{"formula": "CsKSiSe2S", "sg": "C2/c", "xc": "ML-r²SCAN and r²SCAN+rVV10", "total (electronic + ionic) dielectric constant": 6.7}
{"formula": "TiIr3 on AlN(10-10)", "xc": "ML-r2SCAN meta-GGA", "interfacial energy σ [J/m^2]": 2.38}
{"formula": "tetragonal lanthanum bismuth antimonide La₃BiSb", "sg": "P4/mmm", "xc": "ML-r²SCAN, quasi-harmonic to first order", "r²SCAN orientation-averaged coefficient of linear thermal expansion at 300 K [ppm/K]": 11.6}
{"formula": "tetragonal Ni₂B₂Mo₄WO₂₀", "sg": "P4/mmm", "xc": "ML-HSE06 hybrid DFT", "remark": "without LO-TO splitting", "ω_max(Γ) [1/cm]": 1193}